These calculated values have been blurred a little, so none is exact

zircon-type ZrSiO4, Hf interstitial migration, +4 charge state
functional: approximate DFT-HSE06
migration barrier (along [0 0 1]): 1.27 eV

CaF2 (Fm-3m), La migration by the interstitial mechanism, fluorite-type, charge +3
functional: approximate DFT-r2SCAN
migration barrier (in all three dimensions): 3.23 eV

bixbyite Sc2O3, In–vacancy pair moving on the Sc sublattice, -3 charge state
functional: approximate DFT-HSE06
migration barrier (in all three dimensions): 2.52 eV